The following values are all machine-learning estimates of the named functional's results, rather than calculations or measurements. Some random noise has been added.

The entry for N on the Si sublattice in the interfacial region of Zn/Si(111) (remark: an idealized interface) records the ML-r²SCAN solute segregation energy (energy with the dopant at its preferred interface site less that with it in the semiconductor) as about -2.0 eV.
With ML-HSE, the binding energy (positive if they attract) (between neutral defects) for the C-H pair (C_Ge–Hᵢ) in diamond-cubic germanium (Fd3̄m, No. 227) is about 1.4 eV.
System: the Se_Si substitutional defect at the junction of GdSi and SiGe(110) (remark: an idealized interface); functional: ML-r²SCAN; interfacial segregation energy (energy at the preferred interface site, taking the semiconductor interior as zero): -4.31 eV.
Here the relaxed work of separation (cost per unit area of detaching the film, with the impurity on the more favourable face) for the interface between Pt(111) and O-ended PtCoO₂(0001) (delafossite type) containing 8.3 B atoms per square nanometre (remark: not checked against measurements) is given by ML-r²SCAN as 2.5 J m⁻².
Next is Cu(001) in contact with TiO2-ended BaTiO₃(001) (cubic perovskite type) across an interface containing S at an areal density of 10.1 nm^-2 (remark: not checked against measurements), where ML-r²SCAN puts the film-substrate work of separation (including relaxation, with the impurity remaining on the surface where it is more stable) at about 0.1 J m⁻².
Estimated binding energy (positive if they attract) (between neutral defects) for the Mn(i)–Au(i) complex in molybdenite (MoS2) (P63/mmc) (ML-HSE): 0.97 eV.
The ML-r²SCAN functional places the interface segregation energy (lowest-energy interface site minus semiconductor bulk site) for the CuS₂ (relaxed from COD 9000742)/Si(110) heterointerface hosting substitutional P (remark: an idealized interface) at -0.75 eV.
The ML-r²SCAN result for the relaxed film-substrate work of separation of the Sn(100)/TaSi₂(101̄1) (C40 type) stack with Cr at an areal density of 8.1 nm^-2 between the layers (remark: not checked against measurements) is 1.8 J m⁻².
ML-HSE puts the total binding energy (energy released on assembling the neutral cluster from isolated neutral defects) for the vacancy-dopant cluster Zn3BiV in diamond cubic Si (Fd-3m) at about 7.69 eV.
We report the ML-r²SCAN segregation energy per atom (most stable interface position minus a position inside the semiconductor) for one C atom in place of a host Si atom at the junction of Hf₃Si₂ and Si(001) (remark: an idealized interface) as -1.0 eV.
Note on an interface between Hf₂Cu (relaxed from COD 1524980) and Si(110) containing Zr at an interstitial site (remark: an idealized interface): dopant segregation energy (positive if the dopant prefers the semiconductor interior to every interface site) with ML-r²SCAN is -2.0 eV.
For a pair made of Sc incorporated on the Ge sublattice and a Nb interstitial defect in zinc-blende SiGe (long-range-ordered alloy), we find the ML-HSE E_b (neutral defects, energy cost of separating the pair) to be 1.71 eV.
